Surrogate-model predictions

| crystal | theory | remark | work of separation [J/m²] |
|---|---|---|---|
| ZnSe2(100) with a PtGeSe(100) overlayer | ML-r²SCAN+rVV10 | - | 0.94 |
| SrHCl(001) with a CuAl(11-2) overlayer | ML-r²SCAN+rVV10 | this method failed a lab check: work of separation | 0.38 |
| NbAs(101) with a Sn(100) overlayer | ML-r²SCAN+rVV10 | - | 1.79 |
| Fe2B(101) with a Lu(0001) overlayer | ML-r²SCAN+rVV10 | - | 3.82 |
| RbHoO2(10-14) with a ScGe2(021) overlayer | ML-r²SCAN+rVV10 | this method failed a lab check: work of separation | 0.7 |
| NiAs(10-10) with an IrGe(001) overlayer | ML-r²SCAN+rVV10 | - | 1.73 |
| Cu(110) with a TiIr3(111) overlayer | ML-r²SCAN+rVV10 | - | 3.65 |
| SrSe(100) with a TaN(11-20) (P-62m) overlayer | ML-r²SCAN+rVV10 | this method failed a lab check: work of separation | 0.77 |